Estimates for ideal, clean interfaces

* film of R-3m LiRhO2(0001) on P63/mmc MoS2(0001): ML-r²SCAN+rVV10 work of separation 0.42 J/m²
* I4/mcm Zr2Ni(101) on Fm-3m Ag(111): ML-r²SCAN+rVV10 work of separation 2.6 J/m²
* film of Pm-3m NbIr3(111) on I4/mmm Sr3Ti2O7(001): ML-r²SCAN+rVV10 (remark: this method failed a lab check: work of separation) work of separation 1.3 J/m²
* film of P4/mmm TaRu(111) on Cmc21 Ge2ON2(100): ML-r²SCAN+rVV10 (remark: this method failed a lab check: work of separation) work of separation 3.64 J/m²
* film of Fm-3m KH(110) on Fm-3m CaO(100): ML-r²SCAN+rVV10 work of separation 0.44 J/m²
* I4/mmm In(110) on Fd-3m SrPd2(111): ML-r²SCAN+rVV10 work of separation 2.1 J/m²
* film of P6/mmm LaGa2(10-11) on Pm-3m HoRh(110): ML-r²SCAN+rVV10 work of separation 2.24 J/m²
* film of P4/nmm Ta2Se(001) on R-3 ZnGeO3(0001): ML-r²SCAN+rVV10 (remark: this method failed a lab check: work of separation) work of separation 0.57 J/m²
* P63mc CdS(0001)A on F-43m ZnTe(111)A: ML-r²SCAN+rVV10 work of separation 0.7 J/m²
* film of P21/c Pd7Se2(001) on Fd-3m ZrW2(110): ML-r²SCAN+rVV10 work of separation 4.65 J/m²
* film of P63/mmc Ti3AlC2(0001) on Pbam Ru5Si3(110): ML-r²SCAN+rVV10 work of separation 5.07 J/m²
* Fm-3m LaTe(100) on Fd-3m C(111): ML-r²SCAN+rVV10 (remark: this method failed a lab check: work of separation) work of separation 3.27 J/m²